Machine-learning estimates, not calculations

4H-SiC, Re(Si)-Cᵢ complex by ML-HSE06 -> binding energy (positive if they attract) (Fermi level at mid-gap) 2.23 eV
monoclinic Ga₂O₃, Mo(Ga)-Mo(Ga) complex by ML-HSE06 -> binding energy (positive if they attract) (Mo_Ga(0) + Mo_Ga(0) → Mo_Ga–Mo_Ga(0)) 0.19 eV
monoclinic HfO₂ (P2₁/c), I(O)-Sc(Hf) complex by ML-estimated HSE06 -> binding energy (positive if they attract) (I_O(+3) + Sc_Hf(-1) → I_O–Sc_Hf(+2)) 1.52 eV
hexagonal BN, Ca(B)-Mg(B) complex by estimated HSE06 -> binding energy (positive if they attract) (Fermi level at the conduction band's bottom) -0.39 eV